ML estimates (not calculations)

| formula | symmetry | case | method | remark | result |
|---|---|---|---|---|---|
| amorphous Ge48Sb14Se38 | - | - | ML-r²SCAN | a learned potential made the glass | static dielectric constant 23.6 |
| rhombohedral cesium rhodium oxide CsRhO$_2$ | No. 166 | Cl$_{\mathrm{O}}$ defect | ML-r2SCAN with HSE06 band edges | further charges may be stable | ε(1+/0) − E$_v$ 1.92 eV |
| Bi$_{0.5}$La$_{0.5}$ScO$_3$/LaScO$_3$, strained to SrTiO$_3$ (001) | - | - | an ML model of a dielectric-dependent hybrid with spin–orbit coupling | this method failed a lab check | valence band lineup (first layer measured from the second layer) 0.89 eV |
| K3Zn2F7 | I4/mmm | Hf on Zn's site | ML-DD-RSH-CAM | further charges may be stable | ε(0/1−) − E$_v$ 9.18 eV |
| K2Be2Ge2O7 | P-3 | - | ML-r²SCAN | - | m$_h$ 5.1 m_0 |
| rhombohedral As$_2$Te$_2$Se | No. 166 | Bi$_{\mathrm{As}}$ defect | an ML model of the study of a defect (r2SCAN+rVV10, against HSE06's band edges) | further charges may be stable | defect formation energy (DFE) with E$_F$ at the center of the band gap, under defect-favoring growth conditions 0.23 eV |
| amorphous B$_{0.52}$Si$_{0.43}$K$_{0.05}$O$_x$ | - | - | ML-r2SCAN with HSE06's shift | a learned potential made the glass; this method failed a lab check | estimated Tauc band gap 7.96 eV |
| tetragonal LaMo$_2$Ge$_2$C | No. 123 | one carbon and one lanthanum atom with their lattice sites swapped, charge: 0 | ML-r²SCAN | - | ΔE for site exchange of a nearby atom pair 7.78 eV |
| cubic Sr$_6$Mg$_2$Zr$_6$Sb$_2$N$_9$ | No. 221 | - | ML-r²SCAN | - | bare plasma frequency ω$_{pl}$ 2.71 eV |
| AlP$_{0.75}$As$_{0.25}$/Ga$_{0.5}$Al$_{0.5}$As, strained to Zn$_{0.9375}$Mg$_{0.0625}$S (110) | - | - | ML-HSE06 with spin–orbit coupling | this method failed a lab check | conduction band lineup (second layer measured from the first layer) 0.29 eV |
| monoclinic UO$_2$(SeO$_4$) | No. 5 | (112) slab | ML-r2SCAN+rVV10 | - | valence band maximum below the vacuum level 8.61 eV |
| triclinic calcium hafnium vanadium nitride Ca$_2$HfVN$_4$ | No. 2 | - | ML-r²SCAN | - | effective mass of electrons 1.00 m_0 |